A fitted model's guesses for known or invented materials

We ran ML-r2SCAN meta-GGA on Te and Cd on each other's sites in CdInAsTe in Pmn21 (charge: 0) and found that its energy cost of swapping two nearby atoms is 3.07 eV. When the In–Sb antisite pair in indium antimonide in F-43m, cubic (charge: 0) is calculated with ML-r2SCAN+rVV10, the energy cost of swapping two nearby atoms is 1.83 eV. When the Ni–Ti antisite pair in Ni3Ti in P63/mmc, hexagonal (charge: 0) is calculated with ML-r2SCAN meta-GGA, the energy cost of swapping two nearby atoms is 2.46 eV. We ran ML-r2SCAN meta-GGA on Co and Ti on each other's sites in TiCoP in P-62m (charge: 0) and found that its energy cost of swapping two nearby atoms is 2.79 eV.